Surrogate-model predictions (not first-principles results):

ML-r2SCAN run on (211) Zr₂Ge surface [I4/mcm, tetragonal] finished: E_vac − EF = 3.99 eV